Estimates for ideal, clean interfaces

Compound & Method & Remark & Work of separation W_sep [J m⁻²] \\
\hline
film of Pm-3m RuAl(100) on Fm-3m HoS(100) & ML-estimated r²SCAN+rVV10 & - & 2.97 \\
film of P4/mmm FePd(001) on Pm-3m NdZn(100) & ML-estimated r²SCAN+rVV10 & - & 3.51 \\
film of Pm-3m Ni3Ge(111) on P6_3/mcm Zr5Al3C(0001) & ML-estimated r²SCAN+rVV10 & - & 3.79 \\
film of Pnma BaI2(001) on Pnma BaSi2O5(100) & ML-estimated r²SCAN+rVV10 & - & 0.4 \\
film of I-42d AgInS2(110) on P4/nmm LaOF(100) & ML-estimated r²SCAN+rVV10 & - & 1.15 \\
film of P6_3mc CdBr2(0001) [4H polytype] on Pnma SrY2O4(100) & ML-estimated r²SCAN+rVV10 & - & 0.31 \\
Fm-3m PbTe(100) on P-4m2 InGaAs2(100) [zincblende (110)] & ML-estimated r²SCAN+rVV10 & - & 0.44 \\
film of P6_3/mmc Re(0001) on R-3m RbHoS2(0001) & ML-estimated r²SCAN+rVV10 & this method failed a lab check: work of separation & 0.38 \\
film of P6_3/mmc Be(0001) on Im-3m Mo(111) & ML-estimated r²SCAN+rVV10 & - & 4.23 \\
film of R-3m PtCoO2(0001) on C2/m Nb6C5(11-1) & ML-estimated r²SCAN+rVV10 & - & 5.33 \\
film of Pm-3m LaPb3(111) on Pmn2_1 WTe2(001) & ML-estimated r²SCAN+rVV10 & - & 0.63 \\
film of P6_3/mmc Ti(10-10) on Pnnm CrB4(101) & ML-estimated r²SCAN+rVV10 & - & 4.91 \\
La(001) coating on AlF3(11−20) (rhombohedral trifluoride structure) & ML-estimated r²SCAN+rVV10 & this method failed a lab check: a work of adhesion's change between two substrates & 0.65 \\
film of R-3m KNdTe2(10-14) on Fm-3m KI(110) & ML-estimated r²SCAN+rVV10 & - & 0.3 \\
film of P6_3/mmc K3P(10-10) on P3_121 BaZnO2(10-10) & ML-estimated r²SCAN+rVV10 & - & 1.08 \\
film of Im-3m Fe(110) on I-42d AgAlSe2(103) & ML-estimated r²SCAN+rVV10 & this method failed a lab check: work of separation & 2.02 \\
Pm-3m NdB6(111) on Pmmn Ag3Sn(100) & ML-estimated r²SCAN+rVV10 & - & 1.33 \\
film of Ibam Ti6Ge5(010) on P6_3/mmc Ti3AlC2(0001) & ML-estimated r²SCAN+rVV10 & - & 3.96 \\
film of Pm-3m YbHg(111) on F-43m CdSe(100) & ML-estimated r²SCAN+rVV10 & this method failed a lab check: work of separation & 1.79 \\
film of Fm-3m SrF2(111) on R-3m Sr3P2O8(0001) & ML-estimated r²SCAN+rVV10 & - & 0.38 \\
film of P2_1/m TaSe3(001) on Fm-3m Cs2PbCl6(111) & ML-estimated r²SCAN+rVV10 & this method failed a lab check: work of separation & 0.19 \\
Hf(0001) coating on ZnF2(100) (rutile structure) & ML-estimated r²SCAN+rVV10 & this method has passed no lab check, and failed one on pairs that react & 2.91 \\
film of P6/mmm YSi2(10-11) on P6_3/mmc Ti2GaC(0001) & ML-estimated r²SCAN+rVV10 & - & 3.58 \\
C2/c SrGa4O7(100) on Pna21 BeSiN2(100) & ML-estimated r²SCAN+rVV10 & - & 2.95 \\